| crystal | symmetry | system | theory | E_f [eV] |
|---|---|---|---|---|
| MnMoC2 | P63/mmc | neutral C vacancy, C-rich | ML-r2SCAN | 0.25 |